## K₃VP₂O₈ (Pm, no. 6)
ML-PBE0 results
predicted band gap: 4.06 eV

## Li₇NbFeN₆ (P1, no. 1)
ML-HSE results
predicted band gap: 1.83 eV

## Tb₂ZrSe₅ (Pnma, no. 62)
ML-HSE06+D3 results
remark: 4f levels left out
predicted band gap: 1.48 eV

## Sn₂BeSiSe₂S₂ (Pc, no. 7)
ML-HSE results
predicted band gap: 1.18 eV

## Ca₃TeSe₂ (P6₃/mmc, no. 194)
ML-HSE results
predicted band gap: 2.31 eV

## KTlCu₂Cl₆ (R3̄, no. 148)
ML-HSE results
predicted band gap: 1.15 eV

## RbK₂PO₄ (I4̄2m, no. 121)
ML-HSE results
predicted band gap: 5.83 eV

## InAg(BF₄)F₂ (P1, no. 1)
ML-HSE results
predicted band gap: 2.68 eV

## Ba₂FeCrO₅ (P3̄m1, no. 164)
ML-HSE results
predicted band gap: 3.04 eV

## Ni₇Al₂O₁₀ (Pmma, no. 51)
ML-HSE results
predicted band gap: 4.44 eV

## HgAlBiTe (R3m)
ML-HSE results
predicted band gap: 0.00 eV

## La₃P₅ (P6₃/mcm, no. 193)
ML-HSE results
predicted band gap: 0.00 eV

## Ag₂GeS₃ (P2₁/c, no. 14)
ML-HSE results
predicted band gap: 1.97 eV

## Tl₃La₂AcSe₆ (C2/m, no. 12)
ML-HSE results
predicted band gap: 2.26 eV

## La₁₂Ga₂₀O₄₇S (P1, no. 1)
ML-HSE results
predicted band gap: 4.16 eV

## Ra₆W₃TeO₁₈ (R3, no. 146)
ML-HSE results
predicted band gap: 4.65 eV

## Re₆CoB₃ (P6₃mc, no. 186)
ML-HSE results
predicted band gap: 0.00 eV

## Sc₂In₆Ga₃CuSe₁₂ (I222, no. 23)
ML-HSE results
predicted band gap: 1.01 eV

## Mg₃Nb₂O₈ (Cmce, no. 64)
ML-HSE results
predicted band gap: 6.08 eV

## Mg₂GaSbN₄ (Pmn2₁, no. 31)
ML-HSE results
predicted band gap: 2.61 eV

## KTlB₂Br₈ (R3̄, no. 148)
ML-HSE results
predicted band gap: 5.42 eV

## La₂ScCr₆N₉ (R3̄, no. 148)
ML-HSE results
predicted band gap: 1.64 eV

## Ba₂Ta₁₅O₃₂ (P1, no. 1)
ML-HSE results
predicted band gap: 0.80 eV

## PdSr2CuAs2 (Pmmn)
an ML model of an optimally tuned hybrid with spin-orbit coupling results
predicted band gap: 0.36 eV

## Co₃IrO₆ (R3, no. 146)
ML-HSE results
predicted band gap: 2.00 eV

## YSc₇Co₆Cu₂ (P4/mmm, no. 123)
ML-HSE results
predicted band gap: 0.00 eV

## TaPCl₁₀ (P1̄, no. 2)
ML-HSE results
predicted band gap: 3.86 eV

## FrRbTeF₆ (P3, no. 143)
ML-HSE results
predicted band gap: 6.14 eV

## Sr₅Sn₂As₆ (P2₁/m, no. 11)
ML-HSE results
predicted band gap: 0.68 eV

## SrCa2Sb2Mo4O12 (Cmcm)
ML-HSE results
predicted band gap: 2.03 eV

## Ca6In3Bi5S2O20 (Cmc21)
ML-HSE results
predicted band gap: 2.73 eV

## ordered Mg₀.₅Hg₀.₅SiO₃ (C2/c, no. 15)
ML-HSE results
predicted band gap: 4.04 eV